The numbers that follow are not calculations or measurements: all are machine-learned estimates of what the specified method would give. Some random noise has been added.

For the pairing energy (energy cost of separating the pair) for neutral defects of the Sn-S pair (Sn_Si–S_i) in zincblende Si0.5Ge0.5 (ordered alloy), estimated HSE06 yields 0.2 eV.
The estimated HSE06 prediction for the pairing energy (neutral defects, isolated defects minus complex) of substitutional As adjacent to a Nb interstitial (As$_{Ge}$–Nb$_{i}$) in Ge is about 0.6 eV.
Note on a single nitrogen atom replacing Si at the Si(001) face beneath a layer of IrSn (remark: an idealized interface): segregation energy per dopant atom with estimated r2SCAN is -1.7 eV.
Using estimated HSE06, we find that the binding energy E_b (isolated defects minus complex) for neutral defects for the Bi_{Ge}-F_{i} associate in Ge (germanium) is 1.2 eV.
Q: What is the estimated r2SCAN relaxed interfacial work of separation for TiB(101) (FeB type) coated with Cr(110), with 0.17 ML of sulfur at the boundary (remark: not checked against measurements)? A: about 2.0 J/m^2.
The short answer is that the estimated HSE06 Eb (> 0 is attractive) for neutral pair from neutral constituents for a B–P defect pair (B_i–P_Ti) in anatase (TiO2) is about 1.1 eV.
For a system consisting of Li3PO4(110) (lithiophosphate type) coated with Sn(100), with magnesium at an areal density of 8.7 nm^-2 at the boundary (remark: this method failed a lab check: a work of adhesion's change between two substrates), the estimated r²SCAN+rVV10 interfacial work of separation is 0.78 J/m^2.
If you need the relaxed separation energy per unit area for the Sn(100)-on-Ga-terminated Ti2GaC(0001) (211 MAX type) interface carrying 13.3 atoms/nm² of chromium (remark: not checked against measurements), estimated r2SCAN gives 2.77 J/m^2.
For the amorphous Si0.7Ge0.3O2/Si(001) heterointerface hosting a single titanium interstitial (remark: an idealized interface; a learned potential made the glass), the segregation energy (energy change on moving the dopant from inside the semiconductor to its most stable interface site) at the estimated r2SCAN level of theory is -3.0 eV.
Evaluating the binding energy (neutral pair relative to its separate neutral parts, positive if bound) for a complex of hydrogen on the Se sublattice and a single beryllium atom replacing Mo at nearest-neighbour separation in ML MoSe2 with estimated HSE06 gives 1.35 eV.
With the estimated r2SCAN functional, the segregation energy (dopant energy at the best interface site minus that inside the semiconductor) for an interface between Sb (arsenic type) and Si(001) containing indium on the Si sublattice (remark: an idealized interface) works out to about -1.41 eV.
Evaluating the binding energy of the complex (energy cost of separating the pair) for neutral defects for the (Li<sub>Al</sub>–In<sub>Al</sub>) defect complex in wurtzite AlN with estimated HSE06 gives about 0.8 eV.
At the estimated r2SCAN level, the relaxed interfacial work of separation for MgWO4(010) (wolframite type) covered first with boron at a dose of 1.4e15 cm^-2 and then with Ir(111) (remark: not checked against measurements) is about 1.16 J/m^2.
According to estimated r²SCAN+rVV10, the work of separation for the Ni(111)-on-SrMoO4(001) (scheelite type) interface carrying fluorine at a dose of 9.5e14 cm^-2 (remark: this method failed a lab check: a work of adhesion's change between two substrates) equals 0.7 J/m^2.
Turning to interstitial Li next to interstitial S in Cu2O (Pn-3m), the estimated HSE06 association energy for neutral defects (energy released on pairing) amounts to about 2.15 eV.
The value we adopt for the estimated HSE06 E$_b$ (positive = bound) for neutral defects of interstitial Mn next to interstitial Sc in zinc-blende CdTe (F-43m) is 1.70 eV.
For the binding energy (positive if they attract) (between neutral defects) for the zirconium-oxygen pair (Zr_La–O_i) in hexagonal La2O3, the estimated HSE06 value is 3.9 eV.
